Estimates, from a fitted model

Columns: ML-estimated elastic constant C12 [GPa]; ML-estimated Young modulus [gigapascals]
GeMn7O12: 123, 158
Al2Ge3Mn3O12: 119, 208
BeO₆Si₂Sr: 62, 151
Ca₇Co₃ (P6₃mc): 19.3, 28.3
Al₀.₇₆₈Sn₀.₀₃₂Co₆.₃₂W₀.₈₈: 169, 263
O₇Tb₂Zr₂: 106, 231
Dy₂O₇Pt₂: 151, 233
Ti₀.₇V₀.₃: 100, 83
niobium diphosphide: 70, 280
Cu₀.₉₇Se₀.₀₃: 114, 126
CrGe₂: 40.5, 206
Si₀.₇₃Ge₀.₂₇ (P6₃/mmc): 49.5, 145
Ca₂.₉₉Mg₀.₀₁Fe₁.₉₉Al₀.₀₁Si₃O₁₂: 89, 221
C₆Nb₅: 134, 475
Ag3Pd4: 126, 128
TaGe₀.₄Sn₁.₆: 83, 159
Br₆NbRb₂: 9.1, 15.0
Ta₀.₂W₀.₈: 197, 365
Hg₀.₈Mg₀.₂I₂: 10.9, 17.0
Hf₀.₈₅Sc₀.₁₅O₁.₉₀₉: 141, 252
Ag3HgBi3S7: 43.6, 47.2
K₂Pt₀.₉₆Be₀.₀₄Br₆ (Fm3̄m): 11.6, 17.8
Zr₀.₆Nb₀.₄Br₂.₈₇: 6.8, 22.4
GaMnRh₂: 162, 192